Predictions of a model fitted to DFT (not calculations)

| Formula | Space group | Case | Method | Remark | Result |
|---|---|---|---|---|---|
| β-Ga0.75Lu1.25O3/β-Ga1.25Al0.75O3 heterojunction, (010) orientation, at the in-plane lattice constant of β-AlGaO3 | - | - | an ML model of a dielectric-dependent hybrid with spin–orbit coupling | this method failed a lab check | valence-band offset (first layer minus the second layer) 0.51 eV |
| Au6 K4 S5 | P-62c | - | ML-r2SCAN+rVV10 | without LO-TO splitting | highest phonon wavenumber at q = 0 (without LO–TO splitting) 357 cm-1 |
| Pd(111)/ThO2(111) (fluorite structure) stack | - | - | ML-r2SCAN+rVV10 with HSE06 band edges | - | Schottky barrier to the conduction band 3.15 eV |
| Ba2 Sn1 | Pnma | Mn_{Sn} defect | ML-HSE06 | further charges may be stable | (-/0) charge transition level above the VBM 0.23 eV |
| P63/mmc Ti(10-10) on Fm-3m ZrO2(111) | - | - | ML-r2SCAN+rVV10 with HSE06 band edges | this method failed a lab check | Schottky barrier to the conduction band 0.91 eV |
| amorphous Ti86Sc14 oxide | - | - | ML-r2SCAN+rVV10 | a learned potential made the glass | formation energy -3.37 eV/atom |
| Ca3 Co3 Ru2 Sc6 (103) surface | Pm | - | ML-RPBE | - | E_ads of CO (RPBE) -2.18 eV |
| Hf2Mg3Ti6NiPd6Pt2 | Cm | - | ML-r2SCAN | - | predicted band gap E_g 0.00 eV |
| I4/mmm Na2HgO2(001) on P42/mnm SnO2(101) | - | - | ML-r2SCAN+rVV10 | this method failed a lab check | W_sep 0.74 J/m2 |
| Sr7CaNbAl40Ni8Au7 | Amm2 | - | ML-r2SCAN | - | predicted band gap E_g 0.00 eV |
| pyrochlore Lu2Sn2O7 | - | Sb_{Sn} defect, under the most favorable growth conditions for the defect | ML-r2SCAN with HSE06 band edges | further charges may be stable | formation energy for E_F in the middle of the band gap -0.86 eV |
| I4/m Ta4N5(100) on Pnna BiNbO4(010) | - | - | ML-r2SCAN+rVV10 with HSE06 band edges | this method failed a lab check | Schottky barrier to the conduction band 0.74 eV |
| a-Mg0.43Si0.57 | - | - | ML-r2SCAN | a learned potential made the glass | mass density (ρ) 2.53 g/cm3 |
| Lu1 Na1 O8 Si3 | P-1 | calculated at 300 K | ML-r2SCAN | - | lattice contribution to thermal conductivity in the isotopically pure limit 2.31 W/m·K |
| O8 P2 Sr1 Zr1 | P-1 | Si_{Zr} defect | ML-HSE06 | further charges may be stable | (-/0) charge transition level above the VBM 4.86 eV |
| Y4HfTaN5 | R-3m | (10-14) surface | ML-r2SCAN+rVV10 | - | electron work function 2.43 eV |
| Al4 K12 S9 Se3 | P1 | - | ML-r2SCAN | - | shear modulus μ 9.8 GPa |
| Pnma SrZnO2(101) covered by Fd-3m PrMg2(100) | - | - | ML-r2SCAN+rVV10 with HSE06 band edges | this method failed a lab check; 4f levels left out | Schottky barrier to the conduction band 0.24 eV |
| V3Ge on AlGaN2(0001) | - | - | ML-r2SCAN | - | specific interfacial energy 0.93 J/m2 |
| Be1 Hg1 O2 (103) surface | P4_12_12 | - | ML-r2SCAN+rVV10 | - | E_vac − E_VBM 6.31 eV |
| Ge2 Nb5 Zr5 (401) surface | C2/m | - | ML-r2SCAN | - | surface formation energy 1.93 J/m2 |
| Ag1 Te4 (201) surface | P4/mcc | - | ML-RPBE | - | E_ads(H) from RPBE 0.33 eV |
| Ga0.75Al0.25N/In0.3125Al0.625Ga0.0625N heterojunction, (10−10) orientation, at the in-plane lattice constant of ZnO | - | - | ML-HSE06 with spin–orbit coupling | this method failed a lab check | valence-band offset (first layer minus the second layer) -0.04 eV |
| Bi6 Ga2 Ni1 Y3 | Pmmm | - | ML-r2SCAN | - | shear modulus μ 25.1 GPa |
| YAg2Ge2 | I4/mmm | - | ML-r2SCAN, quasi-harmonic to first order | - | average linear CTE at room temperature (r2SCAN) 16.2 ×10⁻⁶ K⁻¹ |
| Cs1 Li1 O4 S1 | Pnma | - | ML-r2SCAN | - | electron effective mass m* 0.52 mₑ |
| amorphous Si73Ta17Y10 oxide | - | - | ML-r2SCAN | a learned potential made the glass | predicted E_g including tail states 4.14 eV |
| a-Nb0.55Ta0.45O2.5 | - | - | ML-r2SCAN with HSE06's shift | a learned potential made the glass; this method failed a lab check | predicted band gap energy by the Tauc method 4.26 eV |
| Mg1 Nb5 Rh6 | P2/m | - | ML-r2SCAN | - | B_0 213 GPa |
| Zn0.5Mg0.5S0.375Se0.625/Ge0.625Si0.375 heterojunction, (110) orientation, at the in-plane lattice constant of GaAs | - | - | ML-HSE06 with spin–orbit coupling | this method failed a lab check | conduction-band offset (second layer minus the first layer) -0.21 eV |
| Fm-3m Au(111) on top of I-42d CuInSe2(110) | - | - | ML-r2SCAN+rVV10 | this method failed a lab check | W_sep 1.00 J/m2 |
| Hg0.625Cd0.375Se0.125Te0.875/Hg0.125Zn0.375Cd0.5Te on CdTe(110) | - | - | ML-HSE06 with spin–orbit coupling | this method failed a lab check | conduction-band offset (second layer minus the first layer) 0.73 eV |